Crystal  Symmetry  Case  Theory  Remark  Result
ZrC (100)/GaTe monolayer  -  -  ML-r²SCAN+rVV10  -  unrelaxed work of separation 0.44 J/m²
amorphous SiO2/HfO2 with an oxide layer of 50% Ra and 50% Ge  -  -  ML-r²SCAN  a learned potential made the glass; this method failed a lab check; the HfO2 is largely crystalline  threshold shift -0.804 V
Ag2CdSiTe3Se  #8  interchange of one Cd atom and one Se atom, charge: 0  ML-r²SCAN+rVV10  -  energy to exchange two nearby atoms 2.28 eV
silver metavanadate(011) slab  #14  -  ML-r²SCAN+rVV10  -  ionization potential 6.78 eV
Am2O2Se  #164  -  ML-HSE  -  predicted band gap 1.06 eV
orthorhombic Mo2C (010)/β-Lu2Si2O7 (110)  -  -  ML-r²SCAN+rVV10 with HSE06 band edges  this method failed a lab check  electron barrier 1.98 eV
AcCu4GeP11  R3m  -  ML-r²SCAN+rVV10  -  hole mass 0.57 m_e
V2Pd9Al(113) slab  #123  -  ML-RPBE  -  adsorption energy of H by RPBE -0.43 eV
PtGa2/Si (110) interface, with Cl segregated at the interface  -  -  ML-r²SCAN with HSE06 band edges  this method failed a lab check  electron barrier 0.59 eV
Mg2AlSbO6  #14  -  ML-r²SCAN  -  mean lattice thermal conductivity with one isotope of each element at 300 K by the Boltzmann equation in r2SCAN 7.6 W/(m K)
CaPd4Ag  #71  -  ML-r²SCAN  -  bulk modulus 118 GPa
Ca2Y10Mg3Bi3  #62  -  ML-r²SCAN  -  predicted band gap 0.00 eV
trititanium aluminide(211) slab  #223  -  ML-GGA-PBEsol  -  surface energy 2.13 J/m²
Ti7SnO16  #1  -  ML-r²SCAN  -  bulk modulus 203 GPa
Pa2ZnC2  I4/mmm  (001) surface  ML-r²SCAN  -  surface energy 1.63 J/m²
cubic La2Hf2O7 (110)/cubic ZnGa2O4 (110)  -  -  ML-r²SCAN+rVV10  this method failed a lab check  work of separation 1.46 J/m²
amorphous Sb32Se54As14  -  -  ML-r²SCAN+D3  a learned potential made the glass  predicted gap without tail states 1.44 eV
amorphous germanium-arsenic-selenium (51 at.% Ge, 9 at.% As and 40 at.% Se)  -  -  ML-r²SCAN with HSE06's shift  a learned potential made the glass; this method failed a lab check  predicted Tauc gap 0.74 eV
Sc6Rh5In  #71  -  ML-r²SCAN  -  formation energy -0.92 eV per atom
crystalline Ta3Be on amorphous HfO2 with 2 O/nm² between them  -  -  ML-r²SCAN  a learned potential made the glass; this method failed a lab check  effective work function 3.77 eV
MgScCrSe4  Imma  at 300 K  ML-r²SCAN  -  isotopically pure lattice thermal conductivity 8.6 W/(m K)
Ba3CaBi6Se13  #11  Cl_Se  ML-r²SCAN+rVV10 with HSE06 band edges  further charges may be stable  transition level above valence band (0/-1) 1.46 eV
KLi2AgS2F8  #2  -  ML-r²SCANh  -  electronic permittivity 2.20
amorphous C48Sn28H24 at 2.564 g/cm³  -  -  ML-r²SCAN+rVV10  a learned potential made the glass  formation energy 0.32 eV/atom
crystalline Zr3Mg on amorphous ZrO2 with 4.5 O/nm² between them  -  -  ML-r²SCAN  a learned potential made the glass  unrelaxed work of separation 3.66 J/m²
KTl2AgOs2Cl12  #4  -  ML-r²SCAN+rVV10  -  mean electron effective mass 12.7 electron masses
CrGe4WO14  #5  -  ML-r²SCAN+U+rVV10  -  formation energy -1.81 eV per atom
CdMgS (Cd fraction 0.1875)/SiGe (Ge fraction 0.5625) interface on InP(001)  -  -  ML-HSE06+SOC  this method failed a lab check  electron barrier from the first layer into the second -0.57 eV
Cu2ZnSnSe2S2  Fmm2  (100) surface  ML-r²SCAN  -  surface energy 0.47 J/m²
Ba0.5Ca0.5HfO3/La0.5Bi0.5Sc0.5Lu0.5O3 on SrTiO3(001)  -  -  an ML model of a dielectric-dependent hybrid+SOC  this method failed a lab check  hole barrier from the first layer into the second -1.43 eV
SrLa9Si8Sn9Pt4  #189  -  ML-r²SCAN  -  bulk modulus 75 GPa
titanium  #194  isolated Si solute atom  ML-r²SCAN  -  heat of solution from its element -1.37 eV